Machine-learning estimates, not calculations

hexagonal La (0001)/tetragonal Ta2Se (001) interface by ML-r²SCAN+rVV10 -> ideal work of separation 1.56 J/m²